Estimated by a model fitted to DFT

formula, functional, remark, work of separation [J/m²]
Ce(001) on HfO2(210) (polar orthorhombic hafnia structure), ML-predicted r2SCAN+rVV10, this method failed a lab check: a work of adhesion's change between two substrates, 1.82
hexagonal Pd2Si(11-21) on L10 MnPt(101), ML-predicted r2SCAN+rVV10, -, 3.07
monoclinic Ta2Se3(10-1) on rhombohedral CdCl2(0001), ML-predicted r2SCAN+rVV10, this method failed a lab check: work of separation, 0.25
cubic Fe(110) on antifluorite K2Te(110), ML-predicted r2SCAN+rVV10, this method failed a lab check: work of separation, 0.87
monoclinic Hf2Te(100) on hexagonal Nb5N6(10-10), ML-predicted r2SCAN+rVV10, -, 2.46
hexagonal AuSn(10-10) on rhombohedral KSmS2(0001), ML-predicted r2SCAN+rVV10, this method failed a lab check: work of separation, 0.3
hexagonal Ti3Se4(10-10) on tetragonal CdZnTe2(112) [zincblende (110)], ML-predicted r2SCAN+rVV10, this method failed a lab check: work of separation, 0.69
Pm-3m PrHg(110) on I4/m Hf5Te4(110), ML-predicted r2SCAN+rVV10, -, 1.32
tetragonal BaNb7O9(001) on cubic LaPb3(110), ML-predicted r2SCAN+rVV10, -, 1.3
orthorhombic BaTiO3(100) on hexagonal CuAlO2(10-10), ML-predicted r2SCAN+rVV10, -, 0.92
I4/mcm W2B(101) on Fd-3m ZrMo2(111), ML-predicted r2SCAN+rVV10, -, 5.66
pyrite-type PdAs2(111) on fcc Au(111), ML-predicted r2SCAN+rVV10, -, 1.89